Rough figures, taken from calculations and perturbed at random

Within approximate HSE06, Si on Hf's site next to W on Hf's site in monoclinic HfO2 in P21/c (remark: some electrons of Si_Hf(-2) may be the host's own) is found to have an association energy for Si_Hf(-2) + W_Hf(-1) + e⁻ → Si_Hf–W_Hf(-4) of -0.45 eV.